Estimated by a model fitted to DFT

According to estimated r2SCAN+rVV10, tetragonal Hf$_{3}$Si$_{2}$(100) on top of orthorhombic V$_{6}$Si$_{5}$(010) has a work per unit area to separate the interface into two free surfaces of 4.01 J/m².
According to estimated r2SCAN+rVV10, Fm-3m LiCl(100) on Pm-3m TlBr(110) has a work per unit area to separate the interface into two free surfaces of 0.26 J/m².
At the estimated r2SCAN+rVV10 level, AlB2-type yttrium disilicide (11-20) on top of Heusler Co$_{2}$FeSi(111) shows a work per unit area to separate the interface into two free surfaces of 4.1 J/m².
At the estimated r2SCAN+rVV10 level, tetragonal germanium dioxide (100) on top of skutterudite iridium triarsenide (110) shows a work per unit area to separate the interface into two free surfaces of 1.05 J/m².
According to estimated r2SCAN+rVV10, bcc tungsten(110) on top of rhombohedral RbPrSe$_{2}$(10-11) (remark: this method failed a lab check: work of separation) has a work per unit area to separate the interface into two free surfaces of 1.1 J/m².
At the estimated r2SCAN+rVV10 level, Fm-3m Co2FeAl(111) on P-3m1 SrMg2Sb2(0001) (remark: this method failed a lab check: work of separation) shows a work per unit area to separate the interface into two free surfaces of 2.2 J/m².
At the estimated r2SCAN+rVV10 level, titanium disilicide (010) [Cmcm] on top of rhombohedral barium hexafluorosilicate (10-10) (remark: this method failed a lab check: work of separation) shows a work per unit area to separate the interface into two free surfaces of 0.54 J/m².
According to estimated r2SCAN+rVV10, trirutile magnesium bismuthate (100) on top of rhombohedral Sb$_{2}$TeSe$_{2}$(0001) has a work per unit area to separate the interface into two free surfaces of 0.83 J/m².
According to estimated r2SCAN+rVV10, Hf(0001) on CaCO3(10−14) (calcite structure) (remark: this method failed a lab check: a work of adhesion's change between two substrates) has a reversible work per unit area to separate the interface into two free surfaces of 1.03 J/m².
According to estimated r2SCAN+rVV10, the calcium(001)–olivine-type beryllium aluminate (100) interface (remark: this method failed a lab check: a work of adhesion's change between two substrates) has a reversible work per unit area to separate the interface into two free surfaces of 1.81 J/m².
At the estimated r2SCAN+rVV10 level, Pm-3m NdCd(100) on P42/mnm RuO2(101) shows a work per unit area to separate the interface into two free surfaces of 4.91 J/m².
At the estimated r2SCAN+rVV10 level, cubic indium arsenide (100) on top of orthorhombic Ba$_{3}$P$_{4}$(100) shows a work per unit area to separate the interface into two free surfaces of 1.5 J/m².
According to estimated r2SCAN+rVV10, Fm-3m Ag(100) on Pnma Sr3GeO(010) (remark: this method failed a lab check: work of separation) has a work per unit area to separate the interface into two free surfaces of 0.94 J/m².
At the estimated r2SCAN+rVV10 level, trigonal zirconium ditelluride (0001) on top of monoclinic tantalum triselenide (10-2) shows a work per unit area to separate the interface into two free surfaces of 0.19 J/m².
At the estimated r2SCAN+rVV10 level, orthorhombic Na$_{3}$AgO$_{2}$(011) on top of tetragonal tellurium dioxide (101) shows a work per unit area to separate the interface into two free surfaces of 1.08 J/m².
According to estimated r2SCAN+rVV10, L12 CuAu$_{3}$(110) on top of cubic Ta$_{3}$Al$_{2}$C(110) has a work per unit area to separate the interface into two free surfaces of 4.1 J/m².